* InGaAs₂ (110) contacted by RhO₂: ML-DFT (r2SCAN) interfacial energy -2.5 J m-2
* Bi2 Mo1 O6 (C2/c), molybdenum–bismuth anti-site defect pair, charge: 0: ML-DFT (r2SCAN) formation energy of a close antisite pair 2.8 eV
* Ba4 Mg6 S20 Si5 (C2/m): ML-DFT (r2SCAN) (remark: without LO-TO splitting) highest phonon wavenumber at q = 0 (without LO–TO splitting) 598 cm^-1
* Mo36 N19 (Cm): ML-DFT (r2SCAN) bulk modulus B0 330 GPa